Surrogate-model predictions

Within ML-estimated DFT-HSE06, In on a lattice site neighboring the vanadium interstitial in diamond cubic Si (space group Fd-3m) is found to have a binding energy (positive if they attract) (In_Si(-1) + vanadium_i(+2) → In_Si–vanadium_i(+1)) of 1.12 eV.
Interstitial iron next to an extra, interstitial lithium atom in monoclinic HfO2 was studied in estimated HSE06, where its binding energy for E_F pinned at the conduction band's bottom equals 0.26 eV.
Interstitial Na adjacent to substitutional B on the Si site in 4H-SiC was studied in ML-predicted HSE06, where its complex binding energy, B_Si(-1) + Na_i(+1) → B_Si–Na_i(0) equals 0.93 eV.
Within estimated HSE06, Te substituting for O next to the Ge_Ga substitutional defect in monoclinic Ga2O3 is found to have a binding energy (attraction positive) for Ge_Ga(+1) + Te_O(+4) → Ge_Ga–Te_O(+5) of -1.43 eV.